# Output of a DFT surrogate for possibly hypothetical materials (not calculations)

| Formula | Space group | Case | Theory | Remark | Result |
|---|---|---|---|---|---|
| Ho0.8Ta0.2O1.7/GaN heterojunction | - | - | ML-r²SCAN with hybrid band edges | a learned potential made the glass; this method failed a lab check; 4f levels left out | electron barrier 1.6 eV |
| intermetallic Ba3HgTl | Cmcm | - | ML-r²SCAN+D4 | - | estimated band gap 0.0 eV |
| Mg4AlZn3NiAu3 | Imm2 | - | ML-DFT (r2SCAN) | - | formation energy -0.4 eV per atom |
| intermetallic La5Zr3Rh23 | Fm-3m | - | ML-DFT (r2SCAN) | - | resistivity at 300 K 30 μΩ cm |
| 1L BiOI on a WSi2(110) electrode | - | - | ML-r²SCAN+rVV10 with HSE06 band edges | this method failed a lab check | electron barrier -0.6 eV |
| P63/mmc Cd(10-10) on I4/mmm K2HgO2(001) | - | - | ML-r²SCAN+rVV10 with HSE06 band edges | this method failed a lab check | electron barrier 1.2 eV |
| P0.53Si0.47O2.27 glass | - | - | ML-r²SCAN+rVV10 | a learned potential made the glass | density 2.4 g/cm³ |
| TiGeO4 | Cmmm | chromium dopant on a titanium site | ML-r²SCAN with HSE06 band edges | further charges may be stable | transition level above valence band (+1/0) 0.9 eV |
| Cr4V2Si5 (chromium vanadium silicide) | Ibam | (001) surface plane | ML-DFT (r2SCAN) | - | work function 4.1 eV |
| In0.0625Al0.4375Ga0.5N–Ga0.0625Al0.9375N heterointerface, strained to GaN (0001) | - | - | ML-HSE06 with spin–orbit coupling | this method failed a lab check | electron barrier from the first layer into the second 0.9 eV |
| K6InSb3 (potassium indium antimonide) | P2_1/m | - | ML-r²SCAN+rVV10 | - | estimated band gap 0.9 eV |
| RhIn in contact with Ge(110) | - | - | ML-DFT (r2SCAN) | - | interface energy 0.5 J/m² |
| GaP(110) [F-43m] deposited on InTaO4(010) [P2/c] | - | - | ML-r²SCAN+rVV10 with HSE06 band edges | - | valence offset (film less substrate) 2.9 eV |
| YZrCu2Si2 | P-6m2 | - | ML-DFT (r2SCAN) | - | formation energy -0.7 eV per atom |
| Ba7Cu5 | C2/m | - | ML-r²SCAN+D4 | - | shear modulus 7 GPa |
| Tl2BiCl5 (thallium bismuth chloride) | C2 | - | ML-r²SCAN+rVV10 | - | mean electron effective mass 0.7 electron masses |
| intermetallic Ba2AuZn3Sn4 | P-4m2 | - | ML-DFT (r2SCAN) | - | plasma frequency 4.4 eV |
| Hf0.47Ta0.3Al0.23O2.04 glass | - | - | ML-DFT (r2SCAN) | a learned potential made the glass | static dielectric constant 16 |
| β-Al0.75In0.5Ga0.75O3/β-In0.25Ga1.75O3 on β-Al0.5Ga1.5O3(001) | - | - | an ML model of a dielectric-dependent hybrid with spin–orbit coupling | this method failed a lab check | hole barrier from the first layer into the second 0.1 eV |
| CsK3U2Te6 (cesium potassium uranium telluride) | C2/m | (20-1) surface plane | ML-DFT (r2SCAN) | - | adsorption energy of H by r2SCAN 0.4 eV |
| Tb2Th15Zn6Ru6 | Cc | - | ML-DFT (r2SCAN) | - | formation energy -0.3 eV per atom |
| Ca16Cu5AgPt8Au2 | Immm | - | ML-DFT (r2SCAN) | - | resistivity at 300 K 15 μΩ cm |
| K2MnO3 (potassium manganese oxide) | Cmce | - | ML-r²SCAN+U and HSE06 | - | static dielectric constant 8 |
| LiAgAl2S4 (lithium silver aluminum sulfide) | I-4 | neodymium dopant on a silver site | ML-r²SCAN+rVV10 with HSE06 band edges | further charges may be stable; 4f levels left out | transition level above valence band (+1/0) 2.9 eV |